Estimates for ideal, clean interfaces

crystal  theory  remark  separation work [J/m2]
R-3m NaLuS2(10-14) on Pnma MoO3(100)  ML-predicted r2SCAN+rVV10  -  0.7
Fm-3m HfC(100) on Fm-3m PrH2(110)  ML-predicted r2SCAN+rVV10  -  1.5
Si3Ge(112) [diamond structure (110)] grown on hexagonal GaN(11-20)  ML-predicted r2SCAN+rVV10  -  2.4
Bi(01-12) grown on GdNbO4(110)  ML-predicted r2SCAN+rVV10  this method failed a lab check: work of separation  0.4
Fm-3m YP(100) on Pm-3m Cu3Au(100)  ML-predicted r2SCAN+rVV10  -  2.1
CoPt(101) grown on KBr(100)  ML-predicted r2SCAN+rVV10  this method failed a lab check: work of separation  0.5
cubic ZnS(110) grown on FeAs2(010)  ML-predicted r2SCAN+rVV10  -  1.1
Mo2N(001) grown on InGaSb2(100) [zincblende (110)]  ML-predicted r2SCAN+rVV10  this method failed a lab check: work of separation  1.6
Nb(110) grown on NiSb2(010)  ML-predicted r2SCAN+rVV10  -  2.5
Pnma Ir2Si(010) on Pm-3m Sc3InN(100)  ML-predicted r2SCAN+rVV10  -  4
Cu3Au(100) grown on Ta2Ni(211)  ML-predicted r2SCAN+rVV10  -  4.4
Ni(111) grown on monoclinic MoTe2(001)  ML-predicted r2SCAN+rVV10  -  1.5
SnO2(110) grown on Ca2Si(100)  ML-predicted r2SCAN+rVV10  -  1.8
P-3m1 TiTe2(0001) on Fm-3m Al(111)  ML-predicted r2SCAN+rVV10  -  0.6
ZrIr3(100) grown on ThOS(001)  ML-predicted r2SCAN+rVV10  this method failed a lab check: work of separation  2.9
VTc(111) grown on BaMg2Sb2(0001)  ML-predicted r2SCAN+rVV10  this method failed a lab check: work of separation  2.3
K(110) grown on ScAuSn(110)  ML-predicted r2SCAN+rVV10  this method failed a lab check: work of separation  1.2
P213 CoSi(100) on Fm-3m LiCl(100)  ML-predicted r2SCAN+rVV10  this method failed a lab check: work of separation  0.4
Pnma SrNbO3(010) on Pm-3m KMgH3(100)  ML-predicted r2SCAN+rVV10  this method failed a lab check: work of separation  1.1
Hf5Ge3(10-10) grown on Mo2B(211)  ML-predicted r2SCAN+rVV10  -  4.5
LaCuOS(102) grown on Si(100)  ML-predicted r2SCAN+rVV10  -  1.7
TiSi(210) grown on ZrGeO4(001)  ML-predicted r2SCAN+rVV10  this method failed a lab check: work of separation  1.5
Pt(100) grown on LaCuO2(01-12)  ML-predicted r2SCAN+rVV10  this method failed a lab check: work of separation  1.6
V3B4(001) grown on Li(111)  ML-predicted r2SCAN+rVV10  -  2.2